Estimated by a model fitted to DFT

The nearest-neighbour configuration of Ge occupying one W site and substitutional N on the S site in tungstenite (WS2) (P63/mmc) was studied in surrogate HSE06, where its energy released by the reaction Ge_W(-2) + N_S(-1) → Ge_W–N_S(-3) equals -1.04 eV.
An interstitial H atom next to the Na_i defect in cuprite Cu2O was studied in surrogate HSE06, where its binding energy (positive if they attract) (between neutral defects) equals 1.39 eV.
Tin replacing a gallium atom beside phosphorus at an arsenic site in zinc-blende GaAs was studied in ML-predicted HSE06, where its binding energy with pair and constituents neutral equals 0.01 eV.
Be on Hf's site next to interstitial Li in monoclinic HfO2 was studied in ML-estimated HSE06, where its binding energy of the pair in charge state -1 equals 1.81 eV.
A complex of chlorine in place of one oxygen atom and substitutional antimony on the lanthanum sublattice in rhombohedral LaAlO3 was studied in surrogate HSE06, where its charge-neutral pair binding energy equals 1.26 eV.
Within surrogate HSE06, a missing N atom paired with a Li interstitial in BN (F-43m) is found to have a neutral binding energy of 4.76 eV.
The first-neighbour pair formed by a single Co interstitial and an interstitial H atom in cubic Y2O3 (Ia-3) was studied in ML-HSE06, where its binding energy in the neutral charge state equals 3.05 eV.
Within estimated HSE06, the 1NN complex of Y occupying one Al site with a vacant O site in theta-Al2O3 (C2/m) is found to have an energy lowering upon pairing, Y_Al(0) + v_O(0) → Y_Al–v_O(0) of 0.59 eV.
Mg at a site normally held by Si paired with Ta on the Si sublattice at nearest-neighbour distance in sinoite (Si2N2O) was studied in ML-estimated HSE06, where its defect-pair binding energy for Mg_Si(0) + Ta_Si(+1) → Mg_Si–Ta_Si(+1) equals 0.97 eV.
Within surrogate HSE06, the Ga_Hf substitutional defect directly beside one Cd atom in place of a host Hf atom in Hf0.5Zr0.5O2 in hafnia's polar orthorhombic form, with Hf and Zr in alternate (001) planes is found to have a neutral binding energy of 0.83 eV.
Within surrogate HSE06, the S_N-O_i pair in β-Si3N4 is found to have a binding energy of the -1 complex of 2.28 eV.
Within ML-estimated HSE06, a nearest-neighbor pair of a N interstitial and K on the Zn site in zinc-blende ZnSe is found to have a binding energy (positive if they attract) (K_Zn(0) + N_i(+1) → K_Zn–N_i(+1)) of 1.12 eV.